Surrogate-model predictions

crystal  method  work of separation [J/m²]
TiO (001) (C2/m) covered by HfSi (001) (Pnma)  ML-r²SCAN+rVV10  2.3
TiGa3 (001) (I4/mmm) covered by ScB2 (10-11) (P6/mmm)  ML-r²SCAN+rVV10  2.8